Estimates from a network trained on simulations for possibly hypothetical materials (not simulated directly).

compound, space group, theory, direction-averaged surface stress (tensile positive) [N/m]
monoclinic K8Mo6O24Sn(110) slab, C2/m, ML-r2SCAN, 0.1